Machine-learning estimates, not calculations

compound & space group & case & method & result \\
\hline
β-Si3N4 & - & 1NN complex of interstitial Li with one Ag atom in place of a host Si atom & ML-predicted HSE06 & binding energy of the pair in charge state +1 0.6 eV \\
zinc-blende SiGe & - & B on Ge's site next to interstitial Fe, an ordered alloy & surrogate HSE06 & binding energy (positive if they attract) (B_Ge(-1) + Fe_i(+1) → B_Ge–Fe_i(0)) 0.52 eV \\
β-Ga2O3 & - & Mo_Ga substitution beside Al on the Ga site & surrogate HSE06 & charge-conserving binding energy for Al_Ga(0) + Mo_Ga(0) → Al_Ga–Mo_Ga(0) -0.01 eV \\
α-Al2O3 & - & tellurium replacing an oxygen atom next to a zinc atom occupying an aluminum site & ML-predicted HSE06 & defect-pair binding energy for Te_O(+2) + Zn_Al(0) → Te_O–Zn_Al(+2) 2.11 eV \\
Hf0.5Zr0.5O2 in hafnia's polar orthorhombic form, with Hf and Zr in alternate (001) planes & - & Sr occupying one Hf site in the first coordination shell of one Ca atom in place of a host Hf atom & ML-HSE06 & binding energy, neutral complex from neutral partners 0.83 eV \\
monoclinic ZrO2 & - & N atom at an interstitial site paired with interstitial O & estimated HSE06 & pair binding energy (N_i(-2) + O_i(-2) → N_i–O_i(-4)) -0.42 eV \\
4H-SiC & - & nearest-neighbour configuration of one B atom in place of a host C atom and Ag on the C sublattice & ML-HSE06 & binding energy of the pair in charge state 0 1.27 eV \\
diamond cubic Si & Fd-3m & complex of barium substituting for silicon and antimony at a silicon site & ML-HSE06 & binding energy (positive if they attract) (Ba_Si(0) + Sb_Si(+1) → Ba_Si–Sb_Si(+1)) 0.58 eV \\
monoclinic HfO2 & - & nearest-neighbor pair of an extra, interstitial fluorine atom and niobium replacing a hafnium atom & estimated HSE06 & fixed-charge binding energy (q = +1) -0.02 eV \\
wurtzite AlN & P63mc & nearest-neighbour configuration of Sn at a site normally held by Al and Mo substituting for Al & surrogate HSE06 & binding energy at E_F = mid-gap -0.43 eV \\